tetragonal RuNb4Ta5 (P4/mmm) was studied in ML-DFT-r2SCAN, where its Young's modulus E equals 158 GPa.
Within ML-r2SCAN+rVV10, Mg5Hg3Se16 (R-3) is found to have a Young's modulus E of 60 GPa.